Values estimated by a neural network

Calculations on Ra2ScAmO6 (#225) with ML-DFT-r2SCAN yield an effective mass (holes) of 4 m_e.
Calculations on RbBS3 (#14) with ML-r2SCAN+rVV10 yield an effective mass (holes) of 2.0 m_e.
Calculations on Cd3(GaS3)2 (#15) with ML-DFT-r2SCAN yield an effective mass (holes) of 1.4 m_e.
Calculations on Co(IO3)4 (P-1) with ML-r2SCAN+U yield an effective mass (holes) of 11 m_e.
Calculations on ZnInAsTe (#88) with ML-DFT-r2SCAN yield an effective mass (holes) of 0.5 m_e.
With ML-r2SCAN+rVV10, we obtain for CsSrAs (I-4m2) an effective mass (holes) of 1.9 m_e.
With ML-r2SCAN+rVV10, we obtain for C6H10AlN3O11P2 (C2/c) an effective mass (holes) of 13 m_e.
With ML-r2SCAN+rVV10, we obtain for K2AgBi2ICl10 (#1) an effective mass (holes) of 5 m_e.
With ML-DFT-r2SCAN, we obtain for Sr2La6Cu3RuO16 (#65) an effective mass (holes) of 4 m_e.
Calculations on CuNiPt2O6 (#65) with ML-r2SCAN+U yield an effective mass (holes) of 2.0 m_e.
With ML-DFT-r2SCAN, we obtain for Na5NpS5 (#12) an effective mass (holes) of 6 m_e.
With ML-r2SCAN+rVV10, we obtain for Rb2Tl2PbBr6 (C2/m) an effective mass (holes) of 1.7 m_e.
Calculations on Na3Pd2US6 (#1) with ML-DFT-r2SCAN yield an effective mass (holes) of 4 m_e.
Calculations on Li21MgZr9N19 (#56) with ML-DFT-r2SCAN yield an effective mass (holes) of 1.3 m_e.
With ML-r2SCAN+U, we obtain for BeNi2V2O8 (#148) an effective mass (holes) of 5 m_e.
With ML-r2SCAN+rVV10, we obtain for CaSm2Te4 (#62) an effective mass (holes) of 0.6 m_e.
With ML-DFT-r2SCAN, we obtain for RbSrGaF6 (P312) an effective mass (holes) of 26 m_e.
Calculations on Li4BiAs4O14 (#36) with ML-DFT-r2SCAN yield an effective mass (holes) of 8 m_e.
Calculations on RhBe2MoF8 (R-3) with ML-r2SCAN+U yield an effective mass (holes) of 18 m_e.
With ML-r2SCAN+rVV10, we obtain for SnCl4·5H2O (#15) an effective mass (holes) of 9 m_e.
With ML-DFT-r2SCAN, we obtain for orthorhombic dineodymium trisulfide an effective mass (holes) of 0.9 m_e.
Calculations on KLi2LuMo6O21 (#2) with ML-DFT-r2SCAN yield an effective mass (holes) of 13 m_e.
Calculations on H2C6NCl3O2 (#28) with ML-r2SCAN+rVV10 yield an effective mass (holes) of 5 m_e.
With ML-DFT-r2SCAN, we obtain for CsCuMnF6 (#15) an effective mass (holes) of 13 m_e.
With ML-r2SCAN+U+rVV10, we obtain for K2NaNpBr6 (#14) an effective mass (holes) of 25 m_e.
With ML-r2SCAN+rVV10, we obtain for Cs4In2O5 (P-1) an effective mass (holes) of 11 m_e.
With ML-DFT-r2SCAN, we obtain for Sr2BiAuO6 (Cmm2) an effective mass (holes) of 2.9 m_e.
Calculations on C6H12O8·H2O (#2) with ML-r2SCAN+U+rVV10 yield an effective mass (holes) of 12 m_e.
Calculations on Mg14CoVO16 (Pmmm) with ML-r2SCAN+U yield an effective mass (holes) of 12 m_e.
Calculations on Rb3LuNiAs4O14 (#15) with ML-DFT-r2SCAN yield an effective mass (holes) of 15 m_e.
Calculations on ordered SrTe0.5Se0.25S0.25 (#10) with ML-r2SCAN+rVV10 yield an effective mass (holes) of 0.7 m_e.
Calculations on Zn2MnSe3 (#9) with ML-r2SCAN+rVV10 yield an effective mass (holes) of 1.1 m_e.